Estimates for ideal, clean interfaces

Crystal & Method & Remark & Result \\
\hline
P21/m TaS3(10-2) on P4/nmm LiOH(001) & ML-predicted r2SCAN+rVV10 & this method failed a lab check: work of separation & work of interfacial separation 0.19 J m-2 \\
C2/c GdNbO4(010) on I41/a SrZnF4(112) & ML-predicted r2SCAN+rVV10 & - & work of interfacial separation 1.33 J m-2 \\
tetragonal Ir$_{3}$Si(110)/orthorhombic BaZnOS(001) interface & ML-predicted r2SCAN+rVV10 & this method failed a lab check: work of separation & work of interfacial separation 1.72 J m-2 \\
P6422 TaSi2(10-10) on Fm-3m Co(111) & ML-predicted r2SCAN+rVV10 & - & work of interfacial separation 4.07 J m-2 \\
Al(111)/scheelite-structured SrMoO$_{4}$(112) interface & ML-predicted r2SCAN+rVV10 & this method failed a lab check: a work of adhesion's change between two substrates & work of separation (WoS) 0.7 J m-2 \\
tetragonal Mo$_{2}$N(101)/columbite-type MgNb$_{2}$O$_{6}$(100) interface & ML-predicted r2SCAN+rVV10 & this method failed a lab check: work of separation & work of interfacial separation 1.99 J m-2 \\
cubic RbH(100)/orthorhombic LaOS(201) interface & ML-predicted r2SCAN+rVV10 & - & work of interfacial separation 0.61 J m-2 \\
hexagonal NbSi$_{2}$(0001)/cubic ZrRh$_{3}$(111) interface & ML-predicted r2SCAN+rVV10 & - & work of interfacial separation 4.99 J m-2 \\
cubic HfN(100)/L12 Ni$_{3}$Si(100) interface & ML-predicted r2SCAN+rVV10 & - & work of interfacial separation 3.8 J m-2 \\
cubic AlAs(111)A/trigonal CaMg$_{2}$Bi$_{2}$(0001) interface & ML-predicted r2SCAN+rVV10 & - & work of interfacial separation 1.06 J m-2 \\
face-centered cubic Pt(111)/tetragonal Cu$_{2}$ZnSiTe$_{4}$(110) interface & ML-predicted r2SCAN+rVV10 & this method failed a lab check: work of separation & work of interfacial separation 1.49 J m-2 \\
CsCl-type YbPd(111)/cubic MgAu(100) interface & ML-predicted r2SCAN+rVV10 & - & work of interfacial separation 2.61 J m-2 \\
hexagonal BaAg$_{5}$(11-21)/monoclinic Pt$_{3}$Si(110) interface & ML-predicted r2SCAN+rVV10 & - & work of interfacial separation 2.4 J m-2 \\
body-centered cubic Na(110)/double perovskite Ca$_{3}$WO$_{6}$(10-1) interface & ML-predicted r2SCAN+rVV10 & this method failed a lab check: work of separation & work of interfacial separation 1.03 J m-2 \\
full-Heusler Co$_{2}$MnGe(111)/face-centered cubic Al(111) interface & ML-predicted r2SCAN+rVV10 & - & work of interfacial separation 4.19 J m-2 \\
cementite-type Cr$_{3}$C(011)/hexagonal LiO(11-20) interface & ML-predicted r2SCAN+rVV10 & this method failed a lab check: work of separation & work of interfacial separation 5.91 J m-2 \\
P-3m1 CaMg2N2(0001) on Immm Li2PdO2(001) & ML-predicted r2SCAN+rVV10 & - & work of interfacial separation 0.93 J m-2 \\
body-centered cubic V(100)/pyrite-type PdAs$_{2}$(110) interface & ML-predicted r2SCAN+rVV10 & - & work of interfacial separation 3.62 J m-2 \\
Pnnm Pd2B(101) on Pm-3n Nb3Ge(110) & ML-predicted r2SCAN+rVV10 & - & work of interfacial separation 4.02 J m-2 \\
hexagonal Sm(0001)/hexagonal YCu$_{5}$(10-10) interface & ML-predicted r2SCAN+rVV10 & - & work of interfacial separation 2.66 J m-2 \\
fcc Cu(100)/trigonal Ag$_{2}$BaS$_{2}$(10-11) interface & ML-predicted r2SCAN+rVV10 & this method failed a lab check: work of separation & work of interfacial separation 1.21 J m-2 \\
body-centered cubic Li(100)/orthorhombic HfSi(210) interface & ML-predicted r2SCAN+rVV10 & - & work of interfacial separation 1.58 J m-2 \\
tetragonal Ta$_{2}$Ni(211)/hexagonal Ti(0001) interface & ML-predicted r2SCAN+rVV10 & - & work of interfacial separation 4.81 J m-2 \\
Pnma LaGaO3(001) on F-43m InSb(110) & ML-predicted r2SCAN+rVV10 & - & work of interfacial separation 0.75 J m-2 \\